This document contains no calculations or measurements, only machine-learned estimates of what each named method would give. Some random noise has been added.

In the case of the Cl-on-As substitution and P substituting for As side by side in AlAs (F-43m) (remark: all defects neutral), the pairwise binding energy from ML-predicted HSE06 is about 0.32 eV.
As for a single Sb atom replacing Si where Ag meets Si(110) (remark: an idealized interface), the interface segregation energy (referenced to the dopant inside the semiconductor, negative if the best interface site attracts it) with ML-predicted r2SCAN comes out at -1.0 eV.
Here the segregation energy per atom (most stable interface position minus a position inside the semiconductor) for a single N atom replacing Si at the interface of Mo3Si (A15) on Si(110) (remark: an idealized interface) is given by ML-predicted r2SCAN as -2.82 eV.
As for ZrO2-ended BaZrO3(001) (cubic perovskite structure) covered first with N at an areal density of 2.8 nm^-2 and then with Ta(110) (remark: this method failed a lab check: a work of adhesion's change between two substrates), the relaxed interfacial work of separation with ML-predicted r2SCAN+rVV10 comes out at 1.62 J/m².
ML-predicted HSE06 predicts the binding energy for one Na atom in an interstitial position immediately neighbouring a vacancy on the O sublattice in α-quartz SiO2 (remark: all defects neutral) to be about 2.10 eV.
The ML-predicted r2SCAN result for the interfacial dopant segregation energy of a single Zn atom replacing Si at the interface of Sr5Ge3 on Si(110) (remark: an idealized interface) is -2.3 eV.
The table lists the ML-predicted HSE06 defect-pair binding energy for the first-neighbour pair formed by Cr occupying one Si site and the N_Si substitutional defect in Si (remark: all defects neutral) as 2.6 eV.
With ML-predicted HSE06, the binding energy (separated minus paired, all defects neutral) for a pair of adjacent defects in germanium comprising a substitutional C atom and the W_Ge substitutional defect is about 1.00 eV.
Method: ML-predicted HSE06; property: trapping energy (energy released when the neutral cluster binds one more neutral interstitial); structure: interstitial O bound to a vacancy whose nearest neighbours include one N in Ge (Fd-3m); value: about 1.80 eV.
The ML-predicted HSE06 functional places the pair binding energy (neutral charge states, negative if unbound) for a pair of adjacent defects in germanium comprising the Cl interstitial and a substitutional Ti atom at 1.2 eV.
The ML-predicted HSE06 functional places the pairing energy (isolated neutral defects minus neutral pair, positive if bound) for monoclinic ZrO2 with a vacant Zr site sitting right next to Co on the Zr sublattice at about -0.3 eV.
Within ML-predicted r2SCAN, the interface segregation energy (lowest-energy interface site minus semiconductor bulk site) for a single B atom replacing Si at the Si(111) face beneath a layer of Sn (white tin) (remark: an idealized interface) comes to -0.4 eV.
Our ML-predicted HSE06 estimate of the neutral-pair binding energy (positive when the pair is more stable than its separate neutral parts) for Bi on the N sublattice with an extra C atom between lattice sites as its nearest neighbour in Si3N4 is -0.2 eV.
System: the nearest-neighbour configuration of Bi occupying one O site and the Sc interstitial in bixbyite Y2O3; functional: ML-predicted HSE06; pair stabilization energy (energy saved by combining two neutral defects into a neutral complex): 4.0 eV.
Based on ML-predicted r2SCAN+rVV10, the relaxed work of separation for the interface between NiAl(110) and rhombohedral perovskite-type LaAlO3(10-10) containing S at a dose of 4.3e14 cm^-2 (remark: this method failed a lab check: a work of adhesion's change between two substrates) is estimated at 1.0 J/m².
System: an extra S atom between lattice sites next to Cr at a site normally held by In in InGaAs2 (P-4m2); functional: ML-predicted HSE06; pair binding strength (energy by which the neutral pair lies below its separate neutral constituents): about 1.07 eV.
Applied to Rh(111) bonded to CoSi(001) (FeSi structure) with Ti at 0.27 monolayer coverage in between (remark: this method has passed no lab check, and failed one on pairs that react), ML-predicted r2SCAN+rVV10 gives the relaxed separation work (lower of the values for leaving the impurity on the film or on the substrate) as about 4.0 J/m².
System: an interstitial Ru atom at the Pt (fcc)/Ge(001) interface (remark: an idealized interface); functional: ML-predicted r2SCAN; bulk-to-interface transfer energy (dopant energy at the best interface site minus that in the semiconductor): -1.7 eV.
